Surrogate-model predictions

orthorhombic ZnSb(010) grown on orthorhombic BaPdS₂(110)
functional: ML-r2SCAN+rVV10
ideal work of separation: 0.41 J m⁻²

P4/nmm CuMnAs(001) on C2/m GaTe(20-1)
functional: ML-r2SCAN+rVV10
remark: this method failed a lab check: work of separation
ideal work of separation: 0.7 J m⁻²

P-3m1 La2O2S(01-11) on Cmc21 Cs2Se3(010)
functional: ML-r2SCAN+rVV10
ideal work of separation: 0.35 J m⁻²

monoclinic Sr₂Ru₃O₁₀(101̄) grown on oP₁₀-CrB₄(101)
functional: ML-r2SCAN+rVV10
ideal work of separation: 3.39 J m⁻²